Estimates for ideal, clean interfaces

Q: What does ML-predicted r2SCAN+rVV10 give for a film of cobalt (110) [Fm-3m] on HoHg (110) [Pm-3m]?
A: The separation work is 3.05 J/m².

Q: What does ML-predicted r2SCAN+rVV10 give for Fm-3m Pd(111) on Pm-3m TbZn(110)?
A: The separation work is 4.05 J/m².

Q: What does ML-predicted r2SCAN+rVV10 give for a film of silver subfluoride (10-10) [P-3m1] on ruthenium dioxide (100) [P4_2/mnm]?
A: The separation work is 1.06 J/m².

Q: What does ML-predicted r2SCAN+rVV10 give for Pm-3m Ti3InN(100) on F-43m DyNiSb(100) (remark: this method failed a lab check: work of separation)?
A: The separation work is 2.63 J/m².

Task: estimate the ML-predicted r2SCAN+rVV10 result for I4/mmm Pt2Si(112) on P213 PtAl(110).
Answer: separation work 3.16 J/m²

Q: What does ML-predicted r2SCAN+rVV10 give for a film of LaCuO3 (10-14) [R-3c] on Ru5Si3 (010) [Pbam]?
A: The separation work is 3.47 J/m².

Q: What does ML-predicted r2SCAN+rVV10 give for a film of lanthanum oxide (0001) [P-3m1] on cadmium fluoride (111) [Fm-3m]?
A: The separation work is 1.33 J/m².

Task: estimate the ML-predicted r2SCAN+rVV10 result for I4/mcm Ta2Ni(110) on Pnma SrCO3(100) (remark: this method failed a lab check: work of separation).
Answer: separation work 1.54 J/m²